Estimates, from a fitted model

# ML-estimated total thermal conductivity [W/(m K)]; ML-estimated Young modulus [gigapascals]
Ba0.71Sr0.29F2: 3.11 70
NdSc0.9Sb0.9Bi0.1: 4.93 97
Ag1 Eu1 Se3 Y1: 1.06 66
pyrochlore lanthanum cerate: 5.1 174
Ba8 Nb7 O22: 59 233
As1 Pd1 Pt1: 9.3 78
holmium(II) oxide: 25.2 218
Y1.8Al0.2Na0.3O2.92 (C2/m): 2.41 161
GeO0.04Se0.96 (No. 62): 1.57 46.3
Ag1 Al3 Te5: 1.43 46.6
Br14 Na1 Sb2 Tl7: 0.239 18.0
Ag3TaSe4: 0.97 25.5
Ag1 N1 Sr1: 2.66 90
Bi1 K1 Sr1 (No. 129): 1.32 29.7
Er1 F8 Li2 Yb1: 2.73 102
CuCr1.46Ge0.54S4: 1.45 98